compound, space group, theory, CIELAB lightness
La3Y2Sc5P3Ir6, Cmc21, ML-r2SCAN meta-GGA, 73.8
BaPd2Sb2, P4/nmm, ML-r2SCAN meta-GGA, 70.6
LaSr2, I41/amd, ML-r2SCAN meta-GGA, 83.5
Li9Ca3Mg2Ge4, C2/m, ML-r2SCAN meta-GGA, 73.7